A fitted model's guesses (not simulated directly)

ML-HSE gives a (0001)-oriented trigonal TlPdRhF6 surface (P312) (from the bulk band edges) a valence band maximum below the vacuum level of 6.43 eV. ML-r²SCAN gives a dilute Si solute in A15 W a solution enthalpy referenced to the pure solute element of 0.19 eV.